Machine-learning estimates, not calculations

Q: What does ML-estimated r2SCAN+rVV10 give for V2O5(001)/ZnAl2S4(111)?
A: The separation work is 0.86 J/m².

Q: What does ML-estimated r2SCAN+rVV10 give for LaCuO2(01-12)/SrSe(100)?
A: The separation work is 0.61 J/m².

Q: What does ML-estimated r2SCAN+rVV10 give for Ti3Al(0001)/Ti3Ge(101)?
A: The separation work is 3.79 J/m².

Q: What does ML-estimated r2SCAN+rVV10 give for MoGe2(100)/TiRu(110)?
A: The separation work is 3.69 J/m².

Task: estimate the ML-estimated r2SCAN+rVV10 result for W2C(010)/Li3Sb(111) (remark: this method failed a lab check: work of separation).
Answer: separation work 2.08 J/m²

Q: What does ML-estimated r2SCAN+rVV10 give for P63/mmc BaAgP(0001) on Pnma BaSi2O5(100)?
A: The separation work is 1.35 J/m².

Task: estimate the ML-estimated r2SCAN+rVV10 result for ScPO4(100)/BaPdS2(010).
Answer: separation work 0.82 J/m²

Task: estimate the ML-estimated r2SCAN+rVV10 result for Cr3Si(110)/NdGa2(10-12).
Answer: separation work 3.68 J/m²

Task: estimate the ML-estimated r2SCAN+rVV10 result for Ni(100)/RbYS2(0001) (remark: this method failed a lab check: work of separation).
Answer: separation work 0.34 J/m²

Q: What does ML-estimated r2SCAN+rVV10 give for AlSb(100)/CaSe(100)?
A: The separation work is 0.71 J/m².

Task: estimate the ML-estimated r2SCAN+rVV10 result for YGe3(021)/Ca(110).
Answer: separation work 2.02 J/m²

Task: estimate the ML-estimated r2SCAN+rVV10 result for R-3c Cr2O3(01-12) on C2/c BiO2(100).
Answer: separation work 0.8 J/m²

Task: estimate the ML-estimated r2SCAN+rVV10 result for C49-type ZrSi2(001) with an Al3Sc(111) overlayer (remark: this method has passed no lab check, and failed one on pairs that react).
Answer: ideal work of separation (W_sep) 2.32 J/m²

Task: estimate the ML-estimated r2SCAN+rVV10 result for BeO2H2(001)/HfSe2(0001).
Answer: separation work 0.24 J/m²

Q: What does ML-estimated r2SCAN+rVV10 give for P-6m2 NbN(10-10) on Aem2 Ta3S2(010)?
A: The separation work is 0.39 J/m².

Task: estimate the ML-estimated r2SCAN+rVV10 result for Y(0001) on B-ended HfB2(0001) (aluminium diboride structure) (remark: this method has passed no lab check, and failed one on pairs that react).
Answer: ideal work of separation (W_sep) 5.27 J/m²